Formula, Space group, Functional, Remark, Result
Fr₂Cs₄Co₂O₅, "P4₂/mnm, tetragonal", ML-r2SCAN+rVV10, -, bulk modulus 30.4 GPa
Pbam Ti9Se2(010) on Pa-3 RuTe2(100), -, ML-r2SCAN+rVV10 with HSE06 band edges, this method failed a lab check, electron barrier -0.44 eV